# Learned estimates of DFT results (not simulated directly)

amorphous Si0.68Li0.15Al0.08Sr0.09O1.65 | ML-r2SCAN with HSE06's shift (remark: a learned potential made the glass; this method failed a lab check) | predicted E_Tauc: 6.8 eV
Si(111) with a Ca2N overlayer | ML-r2SCAN with HSE06 band edges (remark: this method failed a lab check) | n-type Schottky barrier height: 0.6 eV